At the ML-r²SCAN level, La2Pd9Au (space group P4/mmm) shows a shear modulus of 40.0 GPa.

According to ML-r²SCAN, CoP2 (space group Pbca) has a B_0 of 179 GPa.

According to an ML model of a learned potential, a-GaTiAsSe (atomic ratio Ga:Ti:As:Se = 33:19:15:33) has a mass density of 4.51 g/cm^3.

At the ML-HSE level, U3Sc4Li6Sr10Se25 (space group P-6, No. 174) shows an optical dielectric constant of 5.69.

According to ML-r2SCAN with HSE06 band edges, Zn on the O site (Zn_O) in Zn2Lu2O5 (space group C2/m, No. 12) (in the growth regime where the defect forms most readily) (remark: further charges may be stable) has an energy of defect formation with the Fermi level at the gap centre of 1.90 eV.

According to ML-r²SCAN, AgRhSc6 (space group I4/mmm, No. 139) has an estimated E_gap of 0.00 eV.

At the ML-r2SCAN+rVV10 with HSE06 band edges level, a C dopant on a Sb site (C_Sb) in Al2InSb3 (space group Cc, No. 9) (in the growth regime where the defect forms most readily) (remark: further charges may be stable) shows an energy of defect formation with the Fermi level at the gap centre of 1.68 eV.

According to ML-r²SCAN, V2CrO8 (space group Fdd2, No. 43) (evaluated at temperature T = 300 K) has an isotope-pure lattice thermal conductivity (LTC) of 1.34 W/(m K).

At the ML-HSE level, TcRb2ICl5 (space group P1, No. 1) shows an estimated E_gap of 2.62 eV.

At the ML-r2SCAN with HSE06 band edges level, H on the N site (H_N) in C12H17NO4 (space group C2/c, No. 15) (in the growth regime where the defect forms most readily) (remark: further charges may be stable) shows an energy of defect formation with the Fermi level at the gap centre of 0.86 eV.

At the ML model of the study of a defect (r2SCAN+rVV10, against HSE06's band edges) level, a N dopant on a S site (N_S) in GeSiS3 (space group P1, No. 1) (remark: further charges may be stable) shows an E_form (mid-gap Fermi level, growth conditions favoring the defect) of 1.49 eV.

According to ML-HSE06 + spin-orbit coupling, the junction between InN and In0.25Al0.75As0.875Sb0.125 on GaSb(001) (remark: this method failed a lab check) has an E_v(InN) - E_v(In0.25Al0.75As0.875Sb0.125) of -0.20 eV.

According to ML-r²SCAN, Bi2MgCaCs2 (space group P-4m2, No. 115) has a direction-averaged coefficient of linear thermal expansion (CLTE) at room temperature of 21.8 ppm/K.

At the ML-r²SCAN level, a (11-1)-oriented LaLiO2 surface (space group C2/m, No. 12) shows an ionisation energy of 4.59 eV.

At the ML-r²SCAN level, La2S3O12 (space group C2/c, No. 15) shows an ε_s of 8.7.

According to ML-r²SCAN, a-Zr–Sn–Al–O (25.6 at.% Zr, 6.1 at.% Sn, 2 at.% Al and 66.3 at.% O) (remark: a learned potential made the glass) has a static dielectric constant of 20.7.